Machine-learning estimates, not calculations

Compound; Functional; Remark; Work of separation [J/m²]
film of Ag(111) on YSi(010); estimated r²SCAN+rVV10; this method has passed no lab check, and failed one on pairs that react; 1.82
cubic Ni(100)/cubic Cu3Au(100) interface; estimated r²SCAN+rVV10; -; 3.99
tetragonal Ti2N(110)/hexagonal Hf(10-11) interface; estimated r²SCAN+rVV10; -; 3.69
hexagonal ZrTe(10-11)/trigonal Ge2As2Te5(0001) interface; estimated r²SCAN+rVV10; this method failed a lab check: work of separation; 1.62
trigonal Sc2C(0001)/orthorhombic VB(010) interface; estimated r²SCAN+rVV10; -; 3.72
cubic Ti2C(110)/cubic Pb(111) interface; estimated r²SCAN+rVV10; -; 2.72
Im-3m Ta(110) on Pm-3m Sc3InN(110); estimated r²SCAN+rVV10; -; 2.43
R-3m Ti8C5(01-12) on P4/nmm PbBrF(001); estimated r²SCAN+rVV10; this method failed a lab check: work of separation; 0.79